orthorhombic WFe intermetallic (space group Cmmm), (010) slab
functional: an ML model of the study of adsorption in HSE06+D4 (starting from r2SCAN's structures)
CO adsorption energy (HSE06+D4): -2.40 eV

Pd13S2 (space group P-1), (001) surface
functional: ML-RPBE
energy of oxygen adsorption with the revised Perdew–Burke–Ernzerhof (RPBE) functional: 1.47 eV

YMg3Pd12 (space group P4/mmm), (310) surface
functional: an ML model of the study of adsorption in HSE06+D4 (starting from r2SCAN's structures)
F adsorption energy (HSE06+D4): -1.09 eV

monoclinic Sc₁₂C₅N(20-3) (space group C2/m)
functional: ML-DFT (r2SCAN)
Ead of N using r²SCAN: -3.20 eV